Machine-learning estimates (not first-principles results)

ML-r²SCAN run on Li2Sr2Mg15 (No. 166) finished: predicted bandgap energy = 0.00 eV
ML-r2SCAN+rVV10 with HSE06 band edges run on Rh(001)/YPO4(100) interface finished: n-SBH = 4.06 eV